compound  space group  theory  result
BaAuZn  P6$_{3}$/mmc  ML-r2SCAN  E$_{coh}$ (SOC) 3.0 eV/atom
AsPd$_{2}$O$_{3}$  P6/mmm  ML-r2SCAN  unscreened Drude plasma energy 2.8 eV
Ba$_{3}$Fe$_{2}$CdO$_{9}$  P6$_{3}$mc  ML-r²SCAN+U shifted to the HSE06 gap  direct absorption edge (α = 10 μm⁻¹) 2.6 eV
YRh$_{2}$Zn$_{4}$  I4/mmm  ML-r2SCAN  lowest bare plasma energy over all polarisations 3.6 eV
Rh3Al16  Ccce  ML-r2SCAN  width of the hyperbolic frequency range 0.00 eV
Ca$_{3}$IBr$_{5}$  Cmmm  ML-HSE06  predicted band gap with SOC 5.0 eV
Ru$_{2}$LuCeO$_{8}$  Cmmm  ML-r²SCAN shifted to the HSE06 gap  predicted absorption onset energy minus bandgap 0.12 eV
K$_{2}$Ni$_{3}$(AsO$_{4}$)$_{2}$(ORb)$_{2}$  C2/m  ML-r²SCAN+U  bandgap pressure coefficient α$_{P}$ 27 meV/GPa